A machine-learned model estimated all of the following values to approximate the stated functional; they are not calculations or measurements. Some random noise has been added.

We report the ML-HSE06 defect-pair binding energy (all species neutral, positive for attraction) for substitutional Ga on the Si site paired with a substitutional Ni atom at nearest-neighbour distance in Si (Fd-3m) as 0.7 eV.
Checked the ML-HSE06 total vacancy-dopant binding energy for the Se2Te2V complex in germanium (remark: all defects neutral) and got 8.47 eV.
ML-HSE06 predicts the binding energy of the added interstitial for an extra Co atom between lattice sites held at a cluster of three Te substituted next to a vacancy in germanium (remark: all defects neutral) to be 2.24 eV.
If you need the total vacancy-dopant binding energy for a vacancy with one Bi and two Sn on neighbouring lattice sites in Ge (Fd-3m) (remark: all defects neutral), ML-HSE06 gives about 2.60 eV.
The short answer is that the ML-HSE06 defect-defect binding energy for SiGe with a single Cu interstitial sitting right next to S at an interstitial site (remark: all defects neutral) is 1.1 eV.
Our ML-HSE06 estimate of the association energy (energy released on pairing, with all species neutral) for a single Li interstitial paired with C substituting for Ge at nearest-neighbour distance in SiGe (F-43m) is 0.2 eV.
In the ML-HSE06 description of the nearest-neighbour pair of C on the Ge sublattice and substitutional Ga on the Ge site in Ge (Fd-3m), the pair binding energy (energy of the isolated neutral defects minus that of the neutral pair) is about 0.5 eV.
Within the ML-HSE06 approximation, the pair binding energy (energy of the isolated neutral defects minus that of the neutral pair) for the first-neighbour pair formed by a single Cr interstitial and the Ru-on-Ge substitution in SiGe (F-43m) takes the value about 1.47 eV.
Result for interstitial Mn added to a dopant-vacancy complex of composition B3V in Si, ML-HSE06 level, interstitial binding energy (relative to the existing neutral cluster and a distant neutral interstitial, positive if bound): 3.2 eV.
ML-HSE06 puts the binding energy (cost of moving the two defects far apart, all species neutral) for the nearest-neighbour pair of interstitial Ni and the Ag interstitial in SiGe at about 0.3 eV.
ML-HSE06 association energy (energy released on pairing, with all species neutral) for the nearest-neighbour pair of an interstitial B atom and one Au atom in an interstitial position in SiGe, ordered as zinc blende (the real alloy is random): 1.47 eV.
According to ML-HSE06, the pair binding energy for the nearest-neighbour pair of a single F atom replacing Si and O at an interstitial site in SiGe (remark: all defects neutral) equals 1.7 eV.
ML-HSE06 pairwise binding energy for one B atom in an interstitial position as a nearest neighbour of one Li atom in place of a host Ge atom in SiGe (remark: all defects neutral): 5.2 eV.
In the case of the Ta_i defect and one Zr atom in place of a host Si atom in adjacent positions in the SiGe, ordered as zinc blende (the real alloy is random) lattice, the neutral binding energy (referenced to the two isolated neutral defects, positive if pairing is favoured) from ML-HSE06 is 1.3 eV.
